Output of a DFT surrogate

At the ML-r²SCAN+rVV10 level, Mg2GeS4 in P21 shows a CBM effective mass of 0.86 m_0.
At the ML-DFT-r2SCAN level, Ta14.5Zn9Sn7.6Ga3.4O65.5 glass (remark: a learned potential made the glass) shows a total dielectric constant (electronic + ionic) of 16.0.
At the ML-DFT-r2SCAN level, W3Cd on amorphous HfO2 (remark: a learned potential made the glass) shows a rigid work of separation of 1.32 J m-2.
According to ML-r²SCAN+rVV10, Na (110) on HgCdTe2 (001) [zincblende (100)] (remark: this method failed a lab check) has a W_sep of 0.98 J m-2.
According to ML-r²SCAN+rVV10, B-doped HfO2 glass (19 cation % B) (remark: a learned potential made the glass) has a formation energy per atom of -3.54 eV per atom.
According to ML-DFT-HSE06, C16H14N8S2 in P21/c has an optical permittivity ε_opt of 3.15.
At the ML-HSE06 with spin–orbit coupling level, AlP/In0.25Al0.75As0.8125P0.1875, (001) orientation, at the in-plane lattice constant of GaP (remark: this method failed a lab check) shows a conduction band offset ΔEc (positive if lower in AlP) of 0.10 eV.
At the ML-r²SCAN+rVV10 with HSE06 band edges level, ML SnS in contact with ZrSiSe (remark: this method failed a lab check) shows a Schottky barrier Φn of 1.71 eV.
According to ML-DFT-r2SCAN, tetragonal Ni5SiSb in P4/mmm has a bulk modulus of 186 GPa.
According to ML-r²SCAN with HSE06 band edges, a vacant Lu site in rhombohedral Lu2Si4CN6 in R3 (optimal growth conditions for forming the defect) (remark: further charges may be stable) has a formation energy with the Fermi level at midgap of 3.93 eV.
At the ML-r²SCAN with hybrid band edges level, the SiGe–a-Dy0.8Zn0.2O1.4 interface (remark: a learned potential made the glass; this method failed a lab check; 4f levels left out) shows an electron tunneling barrier of 1.57 eV.
According to ML-DFT-r2SCAN, orthorhombic Ca3RhPd (111) in Fmmm has a vacuum work function of 2.74 eV.
At the ML-DFT-r2SCAN level, the (211) surface of Hf3TlC in Pm-3m shows a vacuum work function of 3.58 eV.
According to ML-DFT-r2SCAN, a dilute Zr impurity in cubic Mn in Im-3m has an impurity solution energy relative to its pure element of 0.33 eV.
According to ML-DFT-r2SCAN, tetragonal BeSi4O9 in P4_2 has a CBM effective mass of 0.57 m_0.
According to an ML model of a learned potential, Al23.5Si15.7O49.3N11.6 glass has a density of 2.76 g/cm^3.